Machine-learning estimates, not calculations

ML-HSE06 hybrid DFT run on zircon-type HfO₄Si, migration of the Au interstitial, neutral finished: migration barrier = 0.33 eV
ML-estimated HSE06 hybrid DFT run on MgO in Fm-3m, Au migration by the interstitial mechanism, rock-salt, charge +3 finished: migration barrier = 1.86 eV
ML-predicted HSE06 hybrid DFT run on bixbyite O₃Y₂, migration of the Hf interstitial, +2 charge state finished: migration barrier = 2.15 eV
ML-predicted r2SCAN meta-GGA run on zinc-blende InP, migration of the He interstitial, neutral finished: migration barrier = 0.77 eV
ML-predicted r2SCAN meta-GGA run on ordered zinc-blende As₂GaIn, migration of the Ti interstitial, +1 charge state finished: migration barrier = 0.96 eV
estimated HSE06 hybrid DFT run on rutile O₂Ti, migration of the As interstitial, +1 charge state finished: migration barrier = 0.9 eV
ML-predicted HSE06 hybrid DFT run on zinc-blende TeZn, migration of the Cr interstitial, +1 charge state finished: migration barrier = 0.51 eV
ML-estimated r2SCAN meta-GGA run on orthorhombic F₃Y, migration of the Cr interstitial, neutral finished: migration barrier = 0.84 eV
ML-estimated r2SCAN meta-GGA run on fluorite-type CaF₂, migration of the K interstitial, +1 charge state finished: migration barrier = 2.03 eV
ML-r2SCAN meta-GGA run on wurtzite GaN, vacancy-mediated Ni diffusion on the Ga sublattice, -4 charge state finished: migration barrier = 2.02 eV
estimated HSE06 hybrid DFT run on zinc-blende AsB, migration of the Au interstitial, +1 charge state finished: migration barrier = 1.19 eV
ML-predicted r2SCAN meta-GGA run on α-quartz GeO₂, migration of the Mo interstitial, +4 charge state finished: migration barrier = 1.33 eV